Compound & Symmetry & Functional & Remark & Result \\
\hline
amorphous B42Fe31Sr27 oxide & - & ML-r2SCAN with HSE06's shift & a learned potential made the glass; this method failed a lab check & predicted optical band gap (Tauc) 4.4 eV \\
HfCuAs₂ & P4/nmm & ML-r²SCAN & without LO-TO splitting & maximum zone-center phonon frequency (no LO-TO splitting) 226 cm-1 \\
YSbSi₂As₈S₆ & P3 & ML-DD-r2SCANH with spin-orbit coupling & - & predicted band gap Eg 1.9 eV \\
CaPtLi₄ & Cmcm & ML-r2SCAN+rVV10 & - & predicted band gap Eg 0.0 eV \\
NaAlO₂ & Fd3̄m & ML-r²SCAN & - & hole effective mass 2.6 m₀ \\
LaOs₂ on top of AlN(0001̄) & - & ML-r2SCAN with HSE06 band edges & this method failed a lab check & electron barrier height 2.9 eV \\
Zr₄Ti₇Zn₃Cu₉ & Immm & ML-r²SCAN & - & predicted band gap Eg 0.0 eV \\
W(110)/MoS₂ monolayer junction & - & ML-r2SCAN+rVV10 & - & ideal work of separation (unrelaxed) 1.9 J/m^2 \\